Please note that all values here are machine-learned estimates of the indicated method's results, not actual calculations or measurements. Some random noise has been added.

The entry for the Ga_Ge substitutional defect at the buried interface of PtGa2-covered Ge(111) (remark: an idealized interface) records the ML-estimated r2SCAN interfacial dopant segregation energy as about -0.41 eV.
For an interstitial S atom at the junction of YPd3 and Si(001) (remark: an idealized interface), the interfacial segregation energy at the ML-estimated r2SCAN level of theory is -1.8 eV.
Using ML-estimated r2SCAN, we find that the segregation energy (dopant energy at the best interface site minus that inside the semiconductor) for Ga at a site normally held by Ge sitting between the Ga film and the Ge(001) surface (remark: an idealized interface) is -0.4 eV.
Note that the ML-estimated r2SCAN bulk-to-interface segregation energy for the Zr2Cu (relaxed from COD 1524981)/Si(111) interface with Mg occupying one Si site (remark: an idealized interface) is about -3.0 eV.
